{"formula": "orthorhombic Ag2KBr3", "sg": "#63", "xc": "ML-r2SCAN+rVV10", "valence-band density-of-states effective mass [m_0]": 3.01}
{"formula": "C14H11NO3", "sg": "P21", "xc": "ML-r2SCAN+rVV10", "valence-band density-of-states effective mass [m_0]": 9.0}
{"formula": "orthorhombic Th3Ge5Te4Pb4", "sg": "#53", "xc": "ML-r2SCAN+rVV10", "valence-band density-of-states effective mass [m_0]": 1.04}
{"formula": "trigonal CdVSbO6", "sg": "#149", "xc": "ML-r2SCAN", "valence-band density-of-states effective mass [m_0]": 5.6}
{"formula": "monoclinic Sn2PtZnTi2", "sg": "#6", "xc": "ML-r2SCAN", "valence-band density-of-states effective mass [m_0]": 3.53}
{"formula": "monoclinic Y3Rb4AsS8", "sg": "#7", "xc": "ML-r2SCAN+rVV10", "valence-band density-of-states effective mass [m_0]": 4.1}
{"formula": "cubic CdCaAt4", "sg": "#216", "xc": "ML-r2SCAN+rVV10", "valence-band density-of-states effective mass [m_0]": 3.64}
{"formula": "Ca3HfVN5", "sg": "Amm2", "xc": "ML-r2SCAN", "valence-band density-of-states effective mass [m_0]": 1.72}